Rough figures, taken from calculations and perturbed at random

approximate DFT-HSE06 run on GaAs, interstitial Ge diffusion, doubly positive finished: Em (3D) = 1.67 eV
approximate DFT-r2SCAN run on Al2O3 in R-3c, Mn migration by the interstitial mechanism, corundum, charge +3, unpaired electrons: 2 (remark: If the spin changes on the way, to 4 unpaired electrons, the barrier in r2SCAN could be as low as 2.45 eV; In HSE06 the form with 4 unpaired electrons is 0.11 eV lower, and its own barrier is 2.27 eV) finished: Em (3D) = 3.79 eV